| Formula | Theory | Schottky barrier to the conduction band [eV] |
|---|---|---|
| Sr-terminated SrHfO₃(010) covered by Ga(010) | ML-r2SCAN+rVV10 with HSE06 band edges | 2.04 |
| NaTaO₃(001) covered by Ga(010) | ML-r2SCAN+rVV10 with HSE06 band edges | 0.03 |